Machine-learning estimates for possibly hypothetical materials (not simulated directly)

Task: estimate the ML-r2SCAN with HSE06 band edges result for Au on Si's site in MgSiP2 (space group I-42d) (in the growth that favours it most) (remark: further charges may be stable).
Answer: formation energy with Fermi level in mid gap 2.6 eV

Q: What does ML-r2SCAN+rVV10 with HSE06 band edges give for tellurium on the selenium site (Te_Se) in monoclinic ordered ZnTe0.5Se0.5 (space group Cm) (in the growth that favours it most) (remark: further charges may be stable)?
A: The formation energy with Fermi level in mid gap is 0.0 eV.

Task: estimate the ML-r2SCAN with HSE06 band edges result for germanium incorporated on the vanadium sublattice (Ge_V) in monoclinic VInO4 (space group P2/c) (in the growth that favours it most) (remark: further charges may be stable).
Answer: formation energy with Fermi level in mid gap 1.4 eV

Q: What does ML-r2SCAN with HSE06 band edges give for a missing gold atom (v_Au) in rhombohedral Au3K2S2I (space group R-3m) (in the growth that favours it most) (remark: further charges may be stable)?
A: The formation energy with Fermi level in mid gap is 0.4 eV.

Q: What does an ML model of the study of a defect (r2SCAN, against HSE06's band edges) give for hydrogen at an interstitial site (H_i) in tetragonal Al2Be3Hg3Cu3BTe12 (space group I-4) (remark: further charges may be stable)?
A: The defect's formation energy in mid-gap, under the growth that favours it is 1.5 eV.

Q: What does ML-r2SCAN+rVV10 with HSE06 band edges give for interstitial tellurium (Te_i) in orthorhombic AlSc3Te6 (space group Cmc2_1) (in the growth that favours it most) (remark: further charges may be stable)?
A: The formation energy with Fermi level in mid gap is 1.6 eV.

Task: estimate the ML-r2SCAN+rVV10 with HSE06 band edges result for zinc on the calcium site (Zn_Ca) in tetragonal Zn2CdCaSe4 (space group I-42m) (in the growth that favours it most) (remark: further charges may be stable).
Answer: formation energy with Fermi level in mid gap 0.1 eV

Q: What does an ML model of the study of a defect (r2SCAN, against HSE06's band edges, with one trapped carrier's self-interaction removed) give for europium at an interstitial site (Eu_i) in monoclinic Nb2O5 (space group C2/c) (remark: further charges may be stable)?
A: The defect's formation energy in mid-gap, under the growth that favours it is -0.2 eV.